Machine-learning estimates, not calculations

I4/mmm Y2BiO2(001) on Fm-3m BaO(100); ML-estimated r2SCAN+rVV10 (remark: this method failed a lab check: work of separation); work of interfacial separation 1.31 J m⁻²
I4/mmm VNi3(101) on F-43m GaP(111)B; ML-estimated r2SCAN+rVV10 (remark: this method failed a lab check: work of separation); work of interfacial separation 3.61 J m⁻²
P63/mmc Dy(10-10) on R-3m CaCN2(01-12); ML-estimated r2SCAN+rVV10 (remark: this method failed a lab check: work of separation); work of interfacial separation 1.13 J m⁻²
cubic HfRu(100)/hexagonal YB₂(10-10) junction; ML-estimated r2SCAN+rVV10; work of interfacial separation 6.48 J m⁻²
cubic CoSi₂(110)/hexagonal TaB₂(10-12) junction; ML-estimated r2SCAN+rVV10; work of interfacial separation 3.55 J m⁻²
I4/mmm Pr2O2Te(101) on P63mc PbI2(0001) [4H polytype]; ML-estimated r2SCAN+rVV10; work of interfacial separation 0.24 J m⁻²
trigonal IrGe₄(0001)/cubic Sc₃InN(111) junction; ML-estimated r2SCAN+rVV10; work of interfacial separation 3.36 J m⁻²
orthorhombic BaPdS₂(010)/high-temperature BaSiO₃(001) junction; ML-estimated r2SCAN+rVV10; work of interfacial separation 0.81 J m⁻²
P63/mmc Er(0001) on R-3m GeSb2Te4(0001); ML-estimated r2SCAN+rVV10 (remark: this method failed a lab check: work of separation); work of interfacial separation 1.97 J m⁻²
hexagonal Pm(0001)/cubic ZnS(111)A junction; ML-estimated r2SCAN+rVV10 (remark: this method failed a lab check: work of separation); work of interfacial separation 2.05 J m⁻²
Pm-3m TmAu(110) on Pm-3m CuAu3(110); ML-estimated r2SCAN+rVV10; work of interfacial separation 2.99 J m⁻²
RuSi(110) covered by Sr(001); ML-estimated r2SCAN+rVV10 (remark: this method has passed no lab check, and failed one on pairs that react); work of separation (WoS) 1.77 J m⁻²
hexagonal Ti(0001)/hexagonal Be(10-10) junction; ML-estimated r2SCAN+rVV10; work of interfacial separation 4.26 J m⁻²
NaCl-type HgPo(110)/orthorhombic ZrGeTe₄(010) junction; ML-estimated r2SCAN+rVV10 (remark: this method failed a lab check: work of separation); work of interfacial separation 0.39 J m⁻²
Fm-3m LaBi(100) on Pm-3m Po(100); ML-estimated r2SCAN+rVV10; work of interfacial separation 0.83 J m⁻²
NaCl-type ThP(100)/hexagonal Ru(10-10) junction; ML-estimated r2SCAN+rVV10; work of interfacial separation 3.97 J m⁻²